Estimated by a model fitted to DFT

orthorhombic ZrPtGe(001)/B2 TiTc(111) | estimated r2SCAN+rVV10 | ideal work of separation (W_sep) 4.3 J/m²
tetragonal CdAs2(100)/β-PbF2(111) | estimated r2SCAN+rVV10 | ideal work of separation (W_sep) 0.41 J/m²
cubic Fe(100)/orthorhombic RbO(011) | estimated r2SCAN+rVV10 (remark: this method failed a lab check: work of separation) | ideal work of separation (W_sep) 0.01 J/m²
Pd(001) deposited on ZrSi(210) | estimated r2SCAN+rVV10 (remark: this method has passed no lab check, and failed one on pairs that react) | separation work 4.41 J/m²
cubic LaH2(111)/tetragonal CuInSe2(101) | estimated r2SCAN+rVV10 (remark: this method failed a lab check: work of separation) | ideal work of separation (W_sep) 1.75 J/m²
bcc Mo(100)/cubic HfRu(111) | estimated r2SCAN+rVV10 | ideal work of separation (W_sep) 4.88 J/m²
tetragonal Co2B(211)/orthorhombic TlF(100) | estimated r2SCAN+rVV10 (remark: this method failed a lab check: work of separation) | ideal work of separation (W_sep) 0.87 J/m²
rock-salt NdS(100)/tetragonal AgLaOS(001) | estimated r2SCAN+rVV10 (remark: this method failed a lab check: work of separation) | ideal work of separation (W_sep) 1.55 J/m²
I4/mmm TiAl3(001) on Pca21 ZrO2(100) | estimated r2SCAN+rVV10 (remark: this method failed a lab check: work of separation) | ideal work of separation (W_sep) 1.75 J/m²
Pm-3n Nb3Pt(111) on P-3m1 MgI2(0001) | estimated r2SCAN+rVV10 (remark: this method failed a lab check: work of separation) | ideal work of separation (W_sep) 0.66 J/m²
cubic C(110)/orthorhombic P2O5(100) | estimated r2SCAN+rVV10 | ideal work of separation (W_sep) 0.25 J/m²
tetragonal Ba2CaWO6(110)/cubic BaZrO3(100) | estimated r2SCAN+rVV10 | ideal work of separation (W_sep) 2.7 J/m²